Formula & Symmetry & System & Theory & Remark & Result \\
\hline
amorphous Zr53Si47 oxynitride with 18% N & - & - & ML-r2SCAN+rVV10 & a learned potential made the glass & density 4.13 g/cm^3 \\
Cr$_{3}$Si$_{2}$GeRh$_{4}$S$_{5}$ & Amm2 & (0 0 1) facet & ML-DFT (r2SCAN) & - & ΔE$_{ads}$(NH$_{3}$) at the r²SCAN level -0.98 eV \\
V$_{2}$MnMg$_{6}$O$_{9}$ & C2 & - & ML-r2SCAN+U, with HSE06's ε∞ & - & total (electronic + ionic) dielectric constant 11.4 \\
RuO$_{2}$(110)/ML phosphorene contact & - & - & ML-r2SCAN+rVV10 with HSE06 band edges & this method failed a lab check & Schottky barrier Φ$_{n}$ 0.35 eV \\
Au$_{3}$CuPt$_{2}$La$_{3}$ & P$\bar{6}$2m & - & ML-DFT (r2SCAN) & - & predicted E$_{g}$ 0.00 eV \\
glassy Si$_{0.41}$Y$_{0.31}$B$_{0.28}$O$_{0.68}$N$_{0.68}$ & - & - & ML-DFT (r2SCAN) & a learned potential made the glass & static dielectric constant ε$_{0}$ 10.9 \\
amorphous W58Ta42 oxide & - & - & ML-r2SCAN+rVV10 & a learned potential made the glass & Young's modulus (Y) 51.3 GPa \\
W$_{26}$S$_{53}$ & P1 & - & ML-r2SCAN+D4 & - & bulk elastic modulus 50.0 GPa \\
1T'-MoTe$_{2}$(001)/perovskite YScO$_{3}$(001) interface & - & - & ML-r2SCAN+rVV10 with HSE06 band edges & this method failed a lab check & Schottky barrier Φ$_{n}$ 4.56 eV \\
KTaO$_{3}$–Ba$_{0.5}$Sr$_{0.5}$Zr$_{0.75}$Sn$_{0.25}$O$_{3}$ heterointerface on SrHfO$_{3}$(001) & - & - & an ML model of a dielectric-dependent hybrid+SOC & this method failed a lab check & valence band discontinuity ΔE$_{v}$ (positive if higher in the first layer) 0.51 eV \\
amorphous Ge65Te35 oxide & - & - & ML-r2SCAN+rVV10 & a learned potential made the glass & Young's modulus (Y) 49.9 GPa \\
Ga4ZnIn & F-43m & - & ML-DFT (r2SCAN) & - & bulk elastic modulus 56 GPa \\